At the ML-r²SCAN+SOC level, hexagonal perovskite Nb4Ba5O15 shows a r2SCAN gap with the coupling of 3.16 eV. According to ML-r²SCAN+U and HSE06, WCrF6 (#148) has a total infrared intensity of 2781 km/mol.